Estimated by a model fitted to DFT

1. bixbyite In2O3, O_i-P_O complex: estimated HSE06 hybrid DFT E_bind for neutral defects (positive if bound) 1.98 eV
2. α-quartz SiO2 (P3221), Ag on Si's site next to interstitial H: ML-estimated HSE06 hybrid DFT (remark: shallow levels aren't counted) ε(+/0) − E_v 0.73 eV